Estimated by a model fitted to DFT

monoclinic HfO2 (P21/c), Ti_Hf substitution beside beryllium substituting for hafnium | ML-HSE06 (remark: shallow levels aren't counted) | +1/0 level, VBM-referenced 0.66 eV
A-type La2O3, extra, interstitial fluorine atom beside magnesium at a lanthanum site | ML-HSE06 (remark: shallow levels aren't counted) | energy of the 0/-2 transition above the valence band top 1.3 eV
alpha-Al2O3 (R-3c), La on Al's site next to Li on Al's site | surrogate HSE06 (remark: shallow levels aren't counted) | position of the 0/-1 level above the VBM 1.71 eV
wurtzite GaN, substitutional Cl on the N sublattice paired with O at a N site | ML-HSE06 (remark: shallow levels aren't counted) | transition level above valence band (+3/+1) 2.5 eV